# Surrogate-model predictions for real and hypothetical materials

| Formula | Space group | Case | Theory | Remark | Result |
|---|---|---|---|---|---|
| ZnAl2As2Se | P3m1 | - | ML-hybrid DFT (HSE06) | - | estimated E_g 2.33 eV |
| MgF2 | Fm-3m, cubic | vanadium substitutional on Mg | ML-DFT (r2SCAN) | further charges may be stable | (+/0) level relative to the valence band maximum 5.65 eV |
| amorphous SiO2/HfO2 gate stack with 75% Ba–25% In oxide dipole layer | - | - | ML-DFT (r2SCAN) | a learned potential made the glass; this method failed a lab check; the HfO2 is largely crystalline | Vth change -1.149 V |
| PbSnO3/Sr0.5Ca0.5ZrO3 on BiIn0.75Lu0.25O3(001) | - | - | an ML model of a dielectric-dependent hybrid with spin–orbit coupling | this method failed a lab check | valence band offset E_v(PbSnO3) − E_v(Sr0.5Ca0.5ZrO3) 0.94 eV |
| HoCdRhO4 | Imma, orthorhombic | - | ML-DFT (r2SCAN) | - | high-frequency dielectric constant ε_∞ 5.40 |
| TlW3Te3 | P63/m, hexagonal | - | ML-r2SCAN+rVV10 | - | formation energy per atom -0.15 eV atom⁻¹ |
| Sr2ErCl7 | P21/c, monoclinic | - | ML-r2SCAN+rVV10 | - | hole effective mass m_h* 7.4 m_e |
| amorphous Ta68Zn32 oxide | - | - | ML-r2SCAN+rVV10 | a learned potential made the glass | density (d) 7.35 g/cm^3 |